Estimated by a model fitted to DFT

HfO$_2$ (Pca2$_1$), substitutional In on the Hf site neighboring interstitial Co
functional: ML-HSE
binding energy E$_b$ for neutral defects (positive = bound): 4.16 eV

AlN, substitutional I on the N site neighboring substitutional Sn on the Al site
functional: ML-HSE
binding energy E$_b$ for neutral defects (positive = bound): 1.62 eV